Approximate values: calculated results with some random noise added.

At the approximate r2SCAN meta-GGA level, the (+1/0) donor level above the valence band for Be on Ga's site next to Zn on Ga's site in beta-Ga2O3 (C2/m) (remark: the host may rearrange around Be_Ga–Zn_Ga(+1)) is about -0.5 eV.
Evaluating the (+2/0) transition level above the valence band for the complex formed by an interstitial H atom and Si substituting for La (H_i–Si_La) in A-type La2O3 with approximate HSE06 hybrid DFT gives about 3.11 eV.
For C migration by the interstitial mechanism in WS2 (P63/mmc, bulk 2H, charge 0), approximate r2SCAN meta-GGA gives the upper limit of the migration energy for three-dimensional diffusion as 3.3 eV.
For N on O's site next to Sn on Hf's site in monoclinic HfO2 (P21/c), we find the approximate PBE0 metastable (0/−1) acceptor level above the valence band to be 2.35 eV.
Within the approximate r2SCAN+rVV10 with HSE06 band edges approximation, the Schottky barrier height for electrons for the orthorhombic Ag3Sn(001)/trigonal Sm2O2Se(01-11) interface (remark: this method failed a lab check: a barrier's change between two metals on one substrate; 4f levels left out) takes the value 1.90 eV.
The approximate r2SCAN meta-GGA data give the energy required to form a vacancy for diffusion of the Cu_Ru-V_Ru complex in hcp Ru as about 2.7 eV.
If approximate r2SCAN+rVV10 with HSE06 band edges is used for BN on PtSeTe, the resulting band offset CBM(BN) − CBM(PtSeTe) is about 2.9 eV.
Result for Sb_Ge at the a-Ni0.50(Si,Ge)0.50/Si0.5Ge0.5 interface (layer 3, site 4, neighbors: 4 Si, sample 2), approximate HSE06 with spin–orbit coupling level, change in electron Schottky barrier height: about -0.5 eV.
Using approximate r2SCAN meta-GGA, we find that the energy at the top of the highest solute-atom jump for diffusion of the Ti_Ga-V_Ga complex in zinc-blende GaP (q = -2) is about 0.3 eV.
Within the approximate r2SCAN meta-GGA approximation, the (0/−1) acceptor level above the valence band for Al on Hf's site next to Sn on Hf's site in monoclinic HfO2 (P21/c) takes the value 0.12 eV.
Method: approximate r2SCAN+rVV10 with HSE06 band edges; property: band offset CBM(GaSe) − CBM(MgPSe3); structure: monolayer GaSe stacked on monolayer MgPSe3; value: 0.36 eV.
For Ca on Ga's site next to interstitial Li in wurtzite GaN (P63mc), we find the approximate HSE06 hybrid DFT binding energy of the complex (positive = bound) for p-type limit, E_F = E_v to be 0.4 eV.
Within the approximate HSE06 hybrid DFT approximation, the shift in band alignment of GaP with respect to silicon for Pb in place of Si at the interface of GaP on Si(001) (1.69×10¹⁴ per cm²) takes the value about 0.12 eV.
Property: segregation energy per point defect; system: the Cu Σ5(210) GB with B_i (site 1) + H_i (site 3); approximate r2SCAN meta-GGA value: about -1.2 eV.
In approximate HSE06 hybrid DFT, the binding energy of the complex (positive = bound) for p-type limit, E_F = E_v associated with Ga on Ge's site next to Ga on Ge's site in rutile GeO2 (P42/mnm) is about 0.22 eV.
With exchange and correlation described by approximate r2SCAN meta-GGA, the site-energy difference ΔE (In0.25Ga0.75As interior − GaAs interior) for substitutional Fe on the Ga or In site at the In0.25Ga0.75As/GaAs(001) heterointerface (1.56·10¹⁴ at./cm²) is -0.2 eV.
With the approximate HSE06 hybrid DFT functional, the bulk-to-interface segregation energy ΔE_seg (GaAs bulk reference) for F as an interstitial at the interface of Al0.5Ga0.5As on GaAs(001) (1.56×10¹⁴ per cm²) works out to -0.90 eV.
Estimated energy of an interstitial at the interface relative to the main interface site for Cl as an interstitial at the interface of Ge on Si(001) (1.69×10¹⁴ per cm²) (remark: another sort of site lies lower) (approximate HSE06 hybrid DFT): 0.0 eV.
